Estimates, from a fitted model

For each compound: ML-estimated incompressibility [GPa]; ML-estimated room-temperature thermal conductivity [W/(m K)]
Zn3S is 60, 16.0
Mg2Ir5GaB2 is 240, 46.4
Zr3Rh7 is 200, 13.8
Eu2MnSb2 is 37, 1.60
LaCaSbO is 62, 2.47
SiClO [Pmmn] is 13, 5.8
HfGeS4 is 44, 2.11
La0.25Nd0.75CoO3 [R-3c, rhombohedral] is 170, 3.46